Every entry in this file is a machine-learned estimate of what the listed functional would return, not a calculated or measured result. Some random noise has been added.

The table lists the ML-predicted HSE06 binding energy of the added interstitial for a single Ta interstitial bound to a single C3V defect in germanium (remark: all defects neutral) as about 5.8 eV.
The dopant segregation energy (positive if the dopant prefers the semiconductor interior to every interface site) for a single S interstitial where amorphous Zr0.9Y0.1O1.95 meets Si(001) (remark: an idealized interface; a learned potential made the glass), according to ML-predicted r2SCAN, is -2.63 eV.
Turning to InGaAs2 with S occupying one As site sitting right next to Cl occupying one As site, the ML-predicted HSE06 neutral-pair binding energy amounts to about 0.1 eV.
The ML-predicted r2SCAN result for the segregation energy (minimum dopant energy over interface sites minus its energy within the semiconductor) of the ScSi (CrB type)/Si(111) heterointerface hosting an extra O atom between lattice sites (remark: an idealized interface) is -1.3 eV.
The short answer is that the ML-predicted HSE06 pairing energy (isolated neutral defects minus neutral pair, positive if bound) for Sn on the Ge sublattice paired with one Se atom in place of a host Ge atom at nearest-neighbour distance in germanium is 0.7 eV.
Q: What is the ML-predicted r2SCAN interface segregation energy (referenced to the dopant inside the semiconductor, negative if the best interface site attracts it) for Zn on a host lattice site at the interface of Hf2Au on Si(110) (remark: an idealized interface)? A: -1.5 eV.
Here the pair dissociation energy (energy needed to split the neutral pair into isolated neutral defects) for ZnTe with the Mn_Zn substitutional defect sitting right next to Cu at an interstitial site is given by ML-predicted HSE06 as about 0.7 eV.
What does ML-predicted r2SCAN give for the bulk-to-interface segregation energy of a substitutional Be atom at the interface of Si(111) with an overlayer of Au3Zn (remark: an idealized interface)? -0.7 eV.
At the ML-predicted r2SCAN level, the segregation energy (dopant energy at the best interface site minus that inside the semiconductor) for Zn occupying one Si site at the boundary between SiGe(110) and a film of NbSn2 (remark: an idealized interface) is -1.43 eV.
Result for substitutional Be where amorphous Dy2O3 meets SiGe(001) (remark: an idealized interface; a learned potential made the glass), ML-predicted r2SCAN level, interfacial segregation energy: about -1.18 eV.
Evaluating the segregation energy (dopant energy at the best interface site minus that inside the semiconductor) for the ZrGe (FeB type)/SiGe(001) interface with the Cr interstitial (remark: an idealized interface) with ML-predicted r2SCAN gives about -2.7 eV.
